Predictions of a model fitted to DFT for possibly hypothetical materials

In3AsSe2S (Pmn21) / ML-r²SCAN+rVV10 / estimated band gap: 0.7 eV
BaOsGe (P4/nmm) / ML-DFT (PBEsol) / bulk modulus: 32 GPa
Ta5Si5Mo3S2 (P1, #1) / ML-r2SCAN meta-GGA / phonon-limited resistivity at 300 K: 97 μΩ cm
amorphous Si58La42 oxynitride with 6% N / an ML model of a learned potential / density: 4.2 g/cm³
Ti4Al11PtAu2 (Pm, #6) / ML-r2SCAN meta-GGA / plasma frequency: 2.7 eV
KF3 (R-3m, #166) / ML-r2SCAN meta-GGA / electron effective mass: 5 electron masses
Hf3Ge2/GaAs(110) / ML-r²SCAN with HSE06 band edges (remark: this method failed a lab check) / electron barrier: 0.5 eV
rhombohedral BaTiF6(10-10) covered by monoclinic TaSb2(20-1) / ML-r²SCAN+rVV10 with HSE06 band edges (remark: this method failed a lab check) / electron barrier: 0.8 eV